Calculated results with some random noise added

| formula | space group | system | functional | transition level above valence band (+1/0) [eV] |
|---|---|---|---|---|
| monoclinic hafnia | P2$_1$/c | Y$_{\mathrm{Hf}}$–Sn$_{\mathrm{Hf}}$ complex | approximate HSE06 | -0.68 |